| Crystal | Space group | Functional | g(EF) [per eV per atom] |
|---|---|---|---|
| CuNiRuTa | Pmmm, orthorhombic | ML-r2SCAN | 0.191 |
| Ni3Si2Sn3 | P6_3/mcm, hexagonal | ML-r2SCAN | 0.345 |
| AgCa7 | Fm-3m, cubic | ML-r2SCAN | 1.03 |
| TiRh5 | Cmmm | ML-r2SCAN | 0.96 |